# Learned estimates of DFT results (not first-principles results)

We ran ML-r2SCAN+rVV10 with HSE06 band edges on the Na3P (0001)/cubic GeTe (111) heterojunction and found that its conduction offset (film less substrate) is 0.11 eV.

We ran ML-r2SCAN+rVV10 with HSE06 band edges on P-3m1 SrMg2N2(0001) on R-3m Bi2Te3(0001) and found that its conduction offset (film less substrate) is 3.22 eV.

We ran ML-r2SCAN+rVV10 with HSE06 band edges on F-43m BAs(110) on Pnma SrZrO3(001) and found that its conduction offset (film less substrate) is 0.61 eV.

We ran ML-r2SCAN+rVV10 with HSE06 band edges on Pnma SrCaGe(100) on P63mc AlN(11-20) and found that its conduction offset (film less substrate) is -1.72 eV.

When the SrMg2Sb2 (0001)/Sr3V2O8 (0001) heterojunction is calculated with ML-r2SCAN+rVV10 with HSE06 band edges, the conduction offset (film less substrate) is 0.38 eV.

When the ZnTe (100)/hexagonal BN (0001) heterojunction is calculated with ML-r2SCAN+rVV10 with HSE06 band edges, the conduction offset (film less substrate) is -1.20 eV.

When I41/a CaWO4(001) on Fm-3m YN(100) is calculated with ML-r2SCAN+rVV10 with HSE06 band edges, the conduction offset (film less substrate) is 0.71 eV.

When the LaOCl (001)/RbYS2 (0001) heterojunction, lattice match 2 is calculated with ML-r2SCAN+rVV10 with HSE06 band edges, the conduction offset (film less substrate) is -2.50 eV.